| formula | space group | case | functional | remark | result |
|---|---|---|---|---|---|
| a-Si0.37Ca0.31Sr0.18B0.14O1.16N0.19 | - | - | ML-r2SCAN+rVV10 | a learned potential made the glass | energy of formation ΔE_f -2.88 eV atom⁻¹ |
| NbS3 | P-1 | As on S's site | ML-r2SCAN+rVV10 with HSE06 band edges | further charges may be stable | acceptor ionization energy (0/-) 0.92 eV |
| Fm-3m Ag(111) on Ama2 Sr2SnS4(100) | - | - | ML-r2SCAN+rVV10 with HSE06 band edges | this method failed a lab check | barrier height Φ_Bn 1.10 eV |
| GaNb3N6 | #36 | - | ML-r2SCANh | - | high-frequency dielectric constant 10.2 |
| monoclinic La2SiO5(010)/tetragonal ZnGa2Te4(001) stack, fit 2 | - | - | ML-r2SCAN+rVV10 with HSE06 band edges | - | valence band lineup (La2SiO5 measured from ZnGa2Te4) -2.93 eV |
| TiPb2O4 | P42/mbc | - | ML-G0W0 with spin-orbit coupling | - | estimated band gap E_g 3.05 eV |
| Ta3W14In2As | #107 | (112) slab | ML-RPBE | - | RPBE adsorption energy of OH -1.39 eV |
| amorphous Mg69P24Y7 oxide | - | - | ML-r2SCAN+rVV10 | a learned potential made the glass | energy of formation ΔE_f -2.97 eV atom⁻¹ |
| W2Be5B4 | #69 | - | ML-r2SCAN+rVV10 | - | bulk modulus B 208 GPa |
| CaMnGe | #129 | - | ML-DFT-r2SCAN | - | m_e* 0.58 mₑ |
| a-SiO2-TeO2-HfO2 (38 mol% TeO2 and 23 mol% HfO2, balance SiO2) | - | - | ML-r2SCAN+rVV10 | a learned potential made the glass | mass density ρ_m 4.99 g/cm^3 |
| trigonal Rb2PtC2(10-10) on rhombohedral Sb(0001) | - | - | ML-r2SCAN+rVV10 | this method failed a lab check | ideal work of separation (W_sep) 0.32 J m-2 |
| CsNaHf2Te3O14 | #15 | - | ML-r2SCAN+rVV10 | - | lattice contribution to the thermal conductivity at 300 K (directional average, single isotope per element, r2SCAN + BTE) 2.88 W/m·K |
| Ta3Nb3Ga3FeCo12 | #139 | - | ML-DFT-r2SCAN | - | plasma energy ħω_p 2.66 eV |
| interface of InAs1−xPx (x = 0.0625) with Si1−xGex (x = 0.53125), coherently strained to (001)-oriented InP | - | - | ML-HSE06+SOC | this method failed a lab check | valence band lineup (InAs0.9375P0.0625 measured from Si0.46875Ge0.53125) -0.21 eV |
| a-Al2O3-ZrO2-TiO2 (42.9 mol% Al2O3 and 5.7 mol% TiO2, balance ZrO2) | - | - | ML-r2SCAN+rVV10 | a learned potential made the glass | modulus of elasticity 146 GPa |
| Co(0001) on LiNbO3(11−20) (lithium niobate structure) | - | - | ML-r2SCAN+rVV10 | this method failed a lab check | separation work 1.31 J m-2 |
| Pb5La2S8 | C2/m | - | ML-r2SCAN+rVV10 | - | formation energy per atom -1.25 eV atom⁻¹ |
| 2L-Bi2Te3 | - | - | ML-r2SCAN+rVV10 | this method failed a lab check | work of adhesion (W_ad) 0.301 J m-2 |
| Zr21Sc7Bi16 | #229 | - | ML-DFT-r2SCAN | - | G 43.7 GPa |
| bilayer FrV2S4 | - | - | ML-r2SCAN+rVV10 | this method failed a lab check | work of adhesion (W_ad) 0.326 J m-2 |
| magnesium metagermanate (MgGeO3) | #161 | germanium–magnesium anti-site defect pair, charge: 0 | ML-DFT-r2SCAN | - | formation energy of a close antisite pair 1.25 eV |
| VIr on Si(001), with segregated N | - | - | ML-r2SCAN with HSE06 band edges | this method failed a lab check | barrier height Φ_Bn 0.59 eV |
| 2L-TiTeSe | - | - | ML-r2SCAN+rVV10 | this method failed a lab check | work of adhesion (W_ad) 0.331 J m-2 |
| Ge4TeMo2O14 | R3c | (01-15) surface | ML-DFT-r2SCAN | - | ionization energy 6.63 eV |
| Ca21Mg3Mo7WN32 | #31 | calcium interstitial migration, ion charge: 2, path: the easiest | ML-HSE06 on a learned potential's paths | - | migration barrier 0.79 eV |
| ZrC(001) (rock salt structure)–Au(111) interface | - | - | ML-r2SCAN+rVV10 | this method failed a lab check | separation work 2.03 J m-2 |
| In0.4375Ga0.5625As0.8125P0.1875/AlAs0.25P0.75 on InP(001) | - | - | ML-HSE06+SOC | this method failed a lab check | valence band lineup (In0.4375Ga0.5625As0.8125P0.1875 measured from AlAs0.25P0.75) 0.51 eV |
| PdSiSe3 | C2/m | (20-1) surface, from the bulk band edges | ML-DFT-HSE06 | - | ionization energy 6.11 eV |
| amorphous SrO on Si3Ge | - | - | ML-r2SCAN with hybrid band edges | a learned potential made the glass; this method failed a lab check | conduction band lineup (SrO measured from Si3Ge) 0.94 eV |
| Bi2ZnSnO6 | #35 | - | ML-r2SCAN+U+rVV10 | - | formation energy per atom -1.58 eV atom⁻¹ |
| NaLiPbO3 | C2/m | - | ML-DFT-r2SCAN | - | m_e* 0.40 mₑ |